Properties predicted by machine learning for real and hypothetical materials.

ML-r2SCAN+rVV10 run on Co (0001) on Mo2C (111) (remark: this method failed a lab check) finished: work of separation = 3.70 J m-2
ML-DFT (r2SCAN) run on monoclinic AgAt4Cl2HgMn3(201) surface in #5 finished: VBM depth below vacuum = 5.62 eV
ML-DFT (r2SCAN) run on glassy La0.52Si0.42Al0.06O1.71 (remark: a learned potential made the glass) finished: formation energy = -3.41 eV atom⁻¹
ML-DFT (r2SCAN) run on orthorhombic AuGe3Sr2 in #69 finished: formation energy per atom = -0.72 eV atom⁻¹
ML-DFT (r2SCAN) run on cubic Mo2O8Sn in #198 finished: r2SCAN electronic dielectric constant = 3.27
an ML model of the study of adsorption in HSE06 (starting from r2SCAN's structures) run on orthorhombic Hf3HoIr2(010) surface in #26 finished: hybrid-DFT (HSE06) adsorption energy for *H = -1.04 eV
an ML model of a learned potential run on amorphous Si80La20 oxynitride with 22% N finished: mass density (ρ) = 3.37 g/cc
ML-DFT (r2SCAN) run on orthorhombic As2Pt2Th in #62 finished: G = 43.2 GPa
ML-DFT (r2SCAN) run on NiTiTe4 in P2/m finished: bulk resistivity at room temperature = 73 micro-ohm cm
ML-DFT (r2SCAN) run on triclinic Ba2GeSe5Tl2 in #1, V(Ge) (q = 0), Ge-rich finished: E_f = 2.77 eV
ML-r2SCAN with HSE06's shift run on amorphous Fe50Si11Te26Se13 (remark: a learned potential made the glass; this method failed a lab check) finished: predicted Tauc band gap = 1.79 eV
ML-DFT (r2SCAN) run on Tc3Rh on top of Al2O3, interfacial oxygen 4.5 nm⁻² (remark: a learned potential made the glass) finished: unrelaxed W_sep = 1.95 J m-2
ML-DFT (r2SCAN) run on La3Zr8Os16O9 in C2/m finished: formation energy per atom = -1.56 eV atom⁻¹
ML-DFT (r2SCAN) run on monoclinic Ag2CdSSe3Si in #8 finished: r2SCAN electronic dielectric constant = 6.83
ML-DFT (r2SCAN) run on tetragonal samarium vanadate in #141, at 300 K finished: lattice thermal conductivity κ_pure of isotopically pure material = 8.9 W/(m·K)
ML-DFT (r2SCAN) run on melt-quenched amorphous Co0.69Zr0.26Al0.05 (remark: a learned potential made the glass; the modulus is about 15% above a fully relaxed glass's) finished: E = 125 GPa